# Machine-learning estimates for known or invented materials (not first-principles results)

formula  space group  system  functional  isotopically pure lattice thermal conductivity [W/(m K)]
Cr<sub>2</sub>Cd<sub>2</sub>S<sub>5</sub>  No. 160  at 300 K  ML-r2SCAN  4.9